A fitted model's guesses for materials that may not exist (not calculations).

| compound | space group | functional | formation energy [eV/atom] |
|---|---|---|---|
| HfNiIr4 | Pbam | ML-DFT-r2SCAN | -0.45 |
| Cd<sub>5</sub>Lu | Cmmm | ML-DFT-r2SCAN | -0.17 |